- cesium potassium mercury fluoride Cs3KHg2F9 (P-3m1, no. 164): ML-r2SCAN meta-GGA predicted band gap 0.00 eV
- C12H14ClNO2S (Cmc21, no. 36): ML-r²SCAN+rVV10 predicted band gap 3.78 eV